ML estimates for real and hypothetical materials (not calculations).

Compound & Symmetry & System & Method & Remark & Result \\
\hline
1L-InSe supported on Ni(100) & - & - & ML-r²SCAN+rVV10 & - & unrelaxed work of separation W$_{sep}$ 1.88 J/m2 \\
Ti13AlCoSn2Ir4 & P63/mmc & - & ML-r²SCAN & - & shear modulus G 65 GPa \\
InTlSiPS$_6$ & R3 & temperature: 300 K & ML-r²SCAN+rVV10 & - & lattice thermal conductivity κ$_l$ in the absence of isotopic disorder 0.72 W/(m K) \\
ThCu$_2$Na$_2$S$_4$ & C2/m & - & ML-HSE & - & predicted bandgap energy 1.94 eV \\
a-Si$_{0.7}$Sn$_{0.3}$O$_2$/InGaAs$_2$ stack & - & - & ML-r²SCAN with hybrid band edges & a learned potential made the glass; this method failed a lab check & conduction-band offset ΔE$_c$ (Si$_{0.7}$Sn$_{0.3}$O$_2$ relative to InGaAs$_2$) 2.13 eV \\
AgAcTe2 & R-3m & (0001) surface & ML-r²SCAN+rVV10 & - & ionization potential (IP) 5.27 eV \\
Pt$_4$Cu$_2$Li$_3$ & P$\bar{3}$m1 & - & ML-r²SCAN & - & shear modulus G 58 GPa \\
SeS & R$\bar{3}$m & (0001)-oriented surface & ML-r²SCAN+rVV10 & - & surface energy 0.15 J/m2 \\
β-Ga$_2$O$_3$/β-(Al$_{0.625}$Ga$_{0.375}$)$_2$O$_3$ on a (010) β-In$_{0.25}$Ga$_{1.75}$O$_3$ substrate & - & - & an ML model of a dielectric-dependent hybrid with spin–orbit coupling & this method failed a lab check & valence band offset (β-Ga$_2$O$_3$ relative to β-Al$_{1.25}$Ga$_{0.75}$O$_3$) 0.08 eV \\
ErSi/GaN(0001) contact & - & - & ML-r²SCAN with HSE06 band edges & this method failed a lab check; 4f levels left out & n-type Schottky barrier height 0.62 eV \\
Zn$_2$Mg$_7$Y$_3$ & R$\bar{3}$m & - & ML-r²SCAN & - & shear modulus G 30.1 GPa \\
a-(WO$_3$)$_{0.38}$(SiO$_2$)$_{0.34}$(ZnO)$_{0.28}$ & - & - & ML-r²SCAN & a learned potential made the glass & ε$_s$ 7.6 \\
BeHg$_2$LaP$_3$ & P6$_3$/mmc & (10$\bar{1}$0)-oriented surface & an ML model of the study of adsorption in HSE06 (starting from r²SCAN's structures) & - & adsorption energy E$_{ads}$ of CO calculated with the HSE06 hybrid functional -0.41 eV \\
La3Ti2TaS9 & P-3c1 & - & ML-r²SCAN & - & ΔE$_f$ -1.97 eV per atom \\
WGdRaKO$_6$ & F$\bar{4}$3m & (110)-oriented surface, from the bulk band edges & ML-HSE & - & ionization potential (IP) 6.72 eV \\
In$_{0.25}$Ga$_{0.75}$As$_{0.75}$Sb$_{0.25}$/InPSb (Sb content 56.25%) on a (001) GaSb substrate & - & - & ML-HSE06 with spin–orbit coupling & this method failed a lab check & conduction band offset (InP$_{0.4375}$Sb$_{0.5625}$ relative to In$_{0.25}$Ga$_{0.75}$As$_{0.75}$Sb$_{0.25}$) 0.30 eV \\
SnRb$_2$H$_6$ & Fm$\bar{3}$m & (110)-oriented surface, from the bulk band edges & ML-HSE & - & ionization potential (IP) 5.40 eV \\
SrZnSnSe4 & Pnnm & neutral Zn vacancy, Zn-rich & ML-r²SCAN & - & E$_f$ 3.23 eV \\
Rh2Al9 & P21/c & - & ML-r²SCAN, quasi-harmonic to first order & - & average linear CTE at 300 K (r2SCAN) 10.2 ppm/K \\
a-Si$_{0.55}$Sc$_{0.45}$O$_{1.335}$N$_{0.293}$ & - & - & ML-r²SCAN & a learned potential made the glass & formation energy -2.87 eV per atom \\
WLiKO$_4$ & P6$_3$ & (10$\bar{1}$0)-oriented surface & ML-r²SCAN & - & ionization potential (IP) 6.29 eV \\
P42/mnm MoO2(100) on P-1 Ca2V2O7(100) & - & - & ML-r²SCAN+rVV10 with HSE06 band edges & this method failed a lab check & n-type Schottky barrier height 1.22 eV \\
SnZrBi$_2$S$_6$ & Cm & - & ML-r²SCAN+rVV10 & - & effective mass of holes 0.73 m0 \\
Sb(0001) in contact with orthorhombic perovskite-type NaTaO$_3$(120) & - & - & ML-r²SCAN+rVV10 & this method failed a lab check & interfacial work of separation 0.21 J/m2 \\
Pt5Ag3 & Amm2 & (010) surface & an ML model of the study of adsorption in HSE06+D4 (starting from r²SCAN's structures) & - & E$_{ads}$(S) from HSE06+D4 -1.92 eV \\
Al$_3$Cu$_7$La$_2$ & P2/m & - & ML-r²SCAN & - & ΔE$_f$ -0.32 eV per atom \\
Ag$_5$Ga$_2$Pa$_3$Se$_{10}$S$_3$ & C2 & (20$\bar{1}$)-oriented surface & ML-r²SCAN+rVV10 & - & surface energy 0.46 J/m2 \\
Zr$_8$C$_7$As$_2$ & P$\bar{3}$m1 & (0001)-oriented surface & ML-r²SCAN & - & vacuum work function 5.66 eV \\
InAs/In0.8125Al0.1875As on Ge(110) & - & - & ML-HSE06 with spin–orbit coupling & this method failed a lab check & valence band offset (InAs relative to In$_{0.8125}$Al$_{0.1875}$As) 0.18 eV \\
film of orthorhombic IrGe(101) on cubic ScSb(100) & - & - & ML-r²SCAN+rVV10 & this method failed a lab check & interfacial work of separation 1.87 J/m2 \\
CaSe$_2$ & Pnnm & - & ML-r²SCAN & without LO-TO splitting & maximum zone-center phonon frequency (no LO-TO splitting) 259 1/cm \\
In$_2$IrNi & P4/mmm & (113)-oriented surface & ML-r²SCAN & - & vacuum work function 4.47 eV \\